Wherever a method is named below, the value is a machine-learned estimate of what it would give, not a calculation or measurement. Some random noise has been added.

[estimated DFT-r2SCAN] The energy of segregation (dopant at the optimal interface site minus dopant in the semiconductor) for Al substituting for Si where a-ErLaO3 meets Si(100) (remark: an idealized interface; a learned potential made the glass) is -0.65 eV.
Method: estimated DFT-r2SCAN; property: relaxed separation work (lower of the values for leaving the impurity on the film or on the substrate); structure: Pt(001) on LiTaO3(10-10) with an amount of N equivalent to 1/2 ML trapped beneath the film (remark: not checked against measurements); value: 0.3 J/m2.
For Ru at an interstitial site placed at the Ga-on-Si(111) interface (remark: an idealized interface), the estimated DFT-r2SCAN bulk-to-interface segregation energy is -2.4 eV.
This section concerns As at a site normally held by Ge at the junction of Mo3Si and Ge(100) (remark: an idealized interface), whose interface segregation energy (referenced to the dopant inside the semiconductor, negative if the best interface site attracts it) in estimated DFT-r2SCAN is about -1.5 eV.
For a vacancy–sulfur defect pair (V_Sn–S_O) in rutile tin dioxide (#136), the pair binding energy (neutral pair from neutral constituents, isolated defects minus complex) at the estimated DFT-HSE06 level of theory is 6.40 eV.
System: a substitutional Al atom complexed with a substitutional H atom (Al_{Ge}–H_{Ge}) in diamond-cubic Ge (Fd-3m); functional: estimated DFT-HSE06; association energy for neutral pair from neutral constituents (energy cost of separating the pair): 0.4 eV.
Property: binding energy of the complex (positive if bound) for neutral defects; system: Fe on Ge's site next to interstitial H in zinc-blende SiGe (F-43m, an ordered alloy); estimated DFT-HSE06 value: 2.14 eV.
Note on substitutional N on the Si site complexed with substitutional Cu on the Si site (N_Si–Cu_Si) in zinc blende SiGe (ordered alloy): binding energy (positive if they attract) (between neutral defects) with estimated DFT-HSE06 is 1.40 eV.
Based on estimated DFT-HSE06, the trap binding energy (last interstitial only, all species neutral, positive if trapped) for the S interstitial trapped by the vacancy-dopant cluster N4V in diamond-cubic Ge (Fd3̄m, #227) is estimated at about 1.59 eV.
The estimated r²SCAN+rVV10 functional places the film-substrate work of separation (including relaxation, with the impurity remaining on the surface where it is more stable) for a layer of Mo(110) on a substrate of Sc2O3(110) with an amount of C equivalent to 1/3 ML sandwiched between them (remark: this method failed a lab check: a work of adhesion's change between two substrates) at 1.2 J/m2.
What does estimated DFT-r2SCAN give for the segregation energy (minimum dopant energy over interface sites minus its energy within the semiconductor) of interstitial B at the buried interface of ScPt3-covered Ge(100) (remark: an idealized interface)? -3.6 eV.
Note on a complex of substitutional Hf and substitutional Ga in Ge: binding energy (positive if they attract) (between neutral defects) with estimated DFT-HSE06 is -0.3 eV.
If you need the relaxed work of separation (impurity left on the energetically preferred surface) for Sn(100) deposited over a sheet density of 5.6e14 Cl atoms per cm² on Ta2O5(100) (remark: not checked against measurements), estimated DFT-r2SCAN gives 0.11 J/m2.
